Q: What does ML-PBEsol + SOC give for CrIn₂Ga₈B₂W₂ [Immm]?
A: The room-temperature resistivity is 68 micro-ohm cm.

Task: estimate the ML-r²SCAN result for PtIr₇Dy₈Ca₈ [P4₂/mnm].
Answer: room-temperature resistivity 61 micro-ohm cm

Q: What does ML-PBEsol give for MnGa2CoGe7 [Cmcm]?
A: The room-temperature resistivity is 84 micro-ohm cm.

Task: estimate the ML-r²SCAN result for Pd₃Te₄ [Cmmm].
Answer: room-temperature resistivity 34.2 micro-ohm cm

Q: What does ML-PBEsol + SOC give for TlMnZrS3 [Cmcm]?
A: The room-temperature resistivity is 128 micro-ohm cm.

Q: What does ML-r²SCAN give for Cu₃RhY₄ [P6₃mc]?
A: The room-temperature resistivity is 54 micro-ohm cm.

Task: estimate the ML-PBEsol + SOC result for CuIrCr₄ [P4₂/nbc].
Answer: room-temperature resistivity 44.1 micro-ohm cm

Q: What does ML-r²SCAN give for Ru₃ReSi₄ [Im3̄m]?
A: The room-temperature resistivity is 8.1 micro-ohm cm.

Q: What does ML-PBEsol give for Ca3Au4Al2 [C2/m]?
A: The room-temperature resistivity is 30.2 micro-ohm cm.

Q: What does ML-r²SCAN give for Cu₃PtPd₁₂ [P4/mmm]?
A: The room-temperature resistivity is 12.8 micro-ohm cm.

Q: What does ML-r²SCAN give for TiNb₂N [Immm]?
A: The room-temperature resistivity is 22.1 micro-ohm cm.

Q: What does ML-r²SCAN give for PtIr₃NiIn₂Al₃Mg₇ [P6̄m2]?
A: The room-temperature resistivity is 18.4 micro-ohm cm.

Q: What does ML-r²SCAN give for TiGe [Fm3̄m]?
A: The room-temperature resistivity is 29.7 micro-ohm cm.

Task: estimate the ML-r²SCAN result for OsMoNb₂ [F4̄3m].
Answer: room-temperature resistivity 11.9 micro-ohm cm

Q: What does ML-r²SCAN give for SnNb₂Zr₄Te₅ [I4/mmm]?
A: The room-temperature resistivity is 43.4 micro-ohm cm.

Q: What does ML-r²SCAN give for GaCa [P4/nmm]?
A: The room-temperature resistivity is 36.4 micro-ohm cm.